orthorhombic Mg$_{6}$PbFeO$_{8}$ in Pmmm, orthorhombic / ML-r²SCAN+U shifted to the HSE06 gap / estimated blueshift of the absorption onset from the bandgap: 0.992 eV
cubic Fe$_{3}$CrO$_{6}$ in Ia$\bar{3}$, cubic / ML-r²SCAN+U shifted to the HSE06 gap / estimated blueshift of the absorption onset from the bandgap: 0.133 eV
Si9GeH40C18 in P-1 / ML-r²SCAN+rVV10 shifted to the HSE06 gap / estimated blueshift of the absorption onset from the bandgap: 0.135 eV
monoclinic C$_{6}$Br$_{16}$Na$_{2}$Cl$_{4}$N$_{2}$ in P2$_{1}$/c, monoclinic / ML-r²SCAN+rVV10 shifted to the HSE06 gap / estimated blueshift of the absorption onset from the bandgap: 0.125 eV
BaTmAgTe3 in C2/m / ML-r²SCAN+rVV10 shifted to the HSE06 gap (remark: 4f levels left out) / estimated blueshift of the absorption onset from the bandgap: 0.726 eV
orthorhombic RaSr$_{2}$PbTe$_{4}$ in Pmmm, orthorhombic / ML-r²SCAN shifted to the HSE06 gap / estimated blueshift of the absorption onset from the bandgap: 0.098 eV
FeZr6Cl14 in Cmce / ML-r²SCAN+rVV10 shifted to the HSE06 gap / estimated blueshift of the absorption onset from the bandgap: 0.052 eV
rhombohedral LiCd$_{2}$IO$_{6}$ in R$\bar{3}$, rhombohedral / ML-r²SCAN shifted to the HSE06 gap / estimated blueshift of the absorption onset from the bandgap: 0.772 eV
BaTi(AsO4)2 in C2/m / ML-r²SCAN shifted to the HSE06 gap / estimated blueshift of the absorption onset from the bandgap: 0.245 eV
trigonal Sr$_{3}$CaP$_{2}$N$_{6}$ in P$\bar{3}$m1, trigonal / ML-r²SCAN shifted to the HSE06 gap / estimated blueshift of the absorption onset from the bandgap: 1.297 eV
monoclinic Cs$_{3}$Ra$_{2}$PaS$_{6}$ in C2/m, monoclinic / ML-r²SCAN+rVV10 shifted to the HSE06 gap / estimated blueshift of the absorption onset from the bandgap: 0.228 eV
Zr2AgBr5 in Amm2 / ML-r²SCAN shifted to the HSE06 gap + spin-orbit coupling / estimated blueshift of the absorption onset from the bandgap: 0.218 eV
Tb2ZrZnBr6O21 in P21/c / ML-r²SCAN shifted to the HSE06 gap (remark: 4f levels left out) / estimated blueshift of the absorption onset from the bandgap: 0.078 eV
orthorhombic Mg$_{3}$HgTe$_{4}$ in Pmn2$_{1}$, orthorhombic / ML-r²SCAN shifted to the HSE06 gap / estimated blueshift of the absorption onset from the bandgap: 0.067 eV
monoclinic Tl$_{2}$AgPaS$_{4}$ in P2/m, monoclinic / ML-r²SCAN+rVV10 shifted to the HSE06 gap / estimated blueshift of the absorption onset from the bandgap: 0.684 eV
cubic La$_{3}$Bi$_{5}$O$_{12}$ in I2$_{1}$3, cubic / ML-r²SCAN+U shifted to the HSE06 gap / estimated blueshift of the absorption onset from the bandgap: 0.096 eV
triclinic Mg$_{3}$Pt$_{4}$PbI$_{8}$Cl$_{8}$ in P$\bar{1}$, triclinic / ML-r²SCAN+rVV10 shifted to the HSE06 gap / estimated blueshift of the absorption onset from the bandgap: 0.359 eV
cubic CuP$_{5}$Te$_{8}$ in F$\bar{4}$3m, cubic / ML-r²SCAN shifted to the HSE06 gap + spin-orbit coupling / estimated blueshift of the absorption onset from the bandgap: 0.204 eV
monoclinic Cs$_{2}$RaNb$_{2}$O$_{7}$ in C2/m, monoclinic / ML-r²SCAN shifted to the HSE06 gap / estimated blueshift of the absorption onset from the bandgap: 0.912 eV
monoclinic NaMnHf$_{2}$F$_{11}$ in C2/m, monoclinic / ML-r²SCAN+U shifted to the HSE06 gap / estimated blueshift of the absorption onset from the bandgap: 0.646 eV
Ca2ScRuO6 in P2_1/c / ML-r²SCAN shifted to the HSE06 gap / estimated blueshift of the absorption onset from the bandgap: 0.495 eV
orthorhombic Zn$_{3}$NaF$_{7}$ in Cmcm, orthorhombic / ML-r²SCAN shifted to the HSE06 gap / estimated blueshift of the absorption onset from the bandgap: 1.032 eV
Sr3PN in Pnma / ML-r²SCAN shifted to the HSE06 gap / estimated blueshift of the absorption onset from the bandgap: 0.145 eV
BaGaAlS4 in P4/nbm / ML-r²SCAN shifted to the HSE06 gap + spin-orbit coupling / estimated blueshift of the absorption onset from the bandgap: 0.491 eV
monoclinic C$_{8}$H$_{10}$Sr$_{2}$O$_{2}$ in P2$_{1}$, monoclinic / ML-r²SCAN+rVV10 shifted to the HSE06 gap / estimated blueshift of the absorption onset from the bandgap: 0.095 eV
MgMnCl6 in C2 / ML-r²SCAN+U+rVV10 shifted to the HSE06 gap / estimated blueshift of the absorption onset from the bandgap: 0.157 eV
Tl2PbHgO2 in P21/m / ML-r²SCAN shifted to the HSE06 gap / estimated blueshift of the absorption onset from the bandgap: 0.606 eV
SrTaBiO6 in P-31c / ML-r²SCAN+U shifted to the HSE06 gap / estimated blueshift of the absorption onset from the bandgap: 0.279 eV
Ge10H10Br2Cl4N2O2U in C2/m / ML-r²SCAN shifted to the HSE06 gap + spin-orbit coupling / estimated blueshift of the absorption onset from the bandgap: 0.155 eV
V2SbSe3O14 in P42/mnm / ML-r²SCAN+U shifted to the HSE06 gap / estimated blueshift of the absorption onset from the bandgap: 0.172 eV
BaRuOF4 in Pbcm / ML-r²SCAN shifted to the HSE06 gap / estimated blueshift of the absorption onset from the bandgap: 0.030 eV
monoclinic Na$_{4}$Ce$_{3}$NpSe$_{8}$ in C2/c, monoclinic / ML-r²SCAN shifted to the HSE06 gap / estimated blueshift of the absorption onset from the bandgap: 0.063 eV